# Neural-network predictions for real and hypothetical materials (not simulated directly)

With ML-HSE06, we obtain for Br on O's site in Zn4O(AsO4)2 (P21/c) (remark: further charges may be stable) a (+1/0) charge transition level above the VBM of 3.59 eV.

Calculations on N substituting for O (N(O)) in ZnSe₂O₅ (Pbcn, #60) with ML-DD-RSH-CAM (remark: further charges may be stable) yield a (+1/0) charge transition level above the VBM of 1.22 eV.

Calculations on C substituting for O (C(O)) in HgCdO₂ (R3̄m, #166) with ML-r2SCAN with HSE06 band edges (remark: further charges may be stable) yield a (+1/0) charge transition level above the VBM of 1.34 eV.

Calculations on a Ge self-interstitial (Geᵢ) in La₄Ge₃S₁₂ (R3c, #161) with ML-HSE06 (remark: further charges may be stable) yield a (+1/0) charge transition level above the VBM of 1.80 eV.

With ML-HSE06, we obtain for interstitial Sc in Y2Sc3BiO9 (P2/c) (remark: further charges may be stable) a (+1/0) charge transition level above the VBM of 3.01 eV.

With ML-r2SCAN with HSE06 band edges, we obtain for W substituting for Sb (W(Sb)) in monoclinic Ba₂BiSbO₆ (remark: further charges may be stable) a (+1/0) charge transition level above the VBM of 2.31 eV.

With ML-HSE06, we obtain for Br substituting for S (Br(S)) in Pb₂BiAuS₄ (Cm, #8) (remark: further charges may be stable) a (+1/0) charge transition level above the VBM of 1.32 eV.

With ML-HSE06, we obtain for La substituting for Sr (La(Sr)) in SrAgAsO₄ (Cmcm, #63) (remark: further charges may be stable) a (+1/0) charge transition level above the VBM of 3.19 eV.

With ML-HSE06, we obtain for Sb substituting for Ge (Sb(Ge)) in melilite-type Ba₂ZnGe₂O₇ (remark: further charges may be stable) a (+1/0) charge transition level above the VBM of 3.24 eV.

Calculations on N substituting for C (N(C)) in Sc₄C₃ (I4̄3d, #220) with ML-DD-RSH-CAM (remark: further charges may be stable) yield a (+1/0) charge transition level above the VBM of 0.93 eV.

With ML-r2SCAN with HSE06 band edges, we obtain for a vacant N site (Va(N)) in Ga₃AlN₄ (Cm, #8) (remark: further charges may be stable) a (+1/0) charge transition level above the VBM of 3.25 eV.

Calculations on an O self-interstitial (Oᵢ) in Ca₄Nb₂SeO₁₂ (R3m, #160) with ML-r2SCAN with HSE06 band edges (remark: further charges may be stable) yield a (+1/0) charge transition level above the VBM of 1.31 eV.

With ML-HSE06, we obtain for a Ge-on-Mg antisite defect (Ge(Mg)) in Mg₂GeSnN₄ (I4̄, #82) (remark: further charges may be stable) a (+1/0) charge transition level above the VBM of 2.79 eV.

Calculations on a Ta self-interstitial (Taᵢ) in BaSr₃Sc₂Ta₂O₁₂ (Pn3̄, #201) with ML-r2SCAN with HSE06 band edges (remark: further charges may be stable) yield a (+1/0) charge transition level above the VBM of 4.36 eV.

Calculations on interstitial H in AgInO2 (R-3m) with ML-HSE06 (remark: further charges may be stable) yield a (+1/0) charge transition level above the VBM of 1.56 eV.

With ML-HSE06, we obtain for Al substituting for Zn (Al(Zn)) in CuZn₂GaS₄ (I4̄2m, #121) (remark: further charges may be stable) a (+1/0) charge transition level above the VBM of 2.61 eV.